ML estimates for possibly hypothetical materials (not simulated directly):

ML-r2SCAN+rVV10 with HSE06 band edges predicts that the Sn (100)/1L-BiOCl contact (remark: this method failed a lab check) has an n-type Schottky barrier of -0.23 eV.
ML-r2SCAN+rVV10 with HSE06 band edges gives monolayer MoS2 on Pt3Sn(111) (remark: this method failed a lab check) an n-type Schottky barrier of 0.69 eV.
ML-r2SCAN+rVV10 with HSE06 band edges gives monolayer HfS2 on Sb(0001) (remark: this method failed a lab check) an n-type Schottky barrier of 0.24 eV.
ML-r2SCAN+rVV10 with HSE06 band edges gives monolayer HfS2 on NiTe2 (remark: this method failed a lab check) an n-type Schottky barrier of 0.28 eV.
ML-r2SCAN+rVV10 with HSE06 band edges predicts that the Ru (0001)/1L-ZrNCl contact (remark: this method failed a lab check) has an n-type Schottky barrier of 0.10 eV.
ML-r2SCAN+rVV10 with HSE06 band edges gives the Td-WTe2/1L-Sb2Te3 contact (remark: this method failed a lab check) an n-type Schottky barrier of 0.29 eV.
ML-r2SCAN+rVV10 with HSE06 band edges gives monolayer WSSe (Se side down) on VN(100) (remark: this method failed a lab check) an n-type Schottky barrier of 0.57 eV.
ML-r2SCAN+rVV10 with HSE06 band edges gives the TaN (110)/1L-Bi2Te3 contact (remark: this method failed a lab check) an n-type Schottky barrier of -0.68 eV.